Values estimated by a neural network for materials that may not exist (not first-principles results)

[ML-r2SCAN] GdLu3S6(001) slab [P2_1/m, No. 11]: ionization energy = 5.8 eV
[ML-r2SCAN] ZnSb4O9 [P2/c], (011) surface: ionization energy = 6.4 eV
[ML-r2SCAN+rVV10] HgZnTe2(110) slab [Cmmm, No. 65]: ionization energy = 5.3 eV
[ML-r2SCAN] Sr8Hf2Sn5Ge5O32(001) slab [Cm, No. 8]: ionization energy = 5.4 eV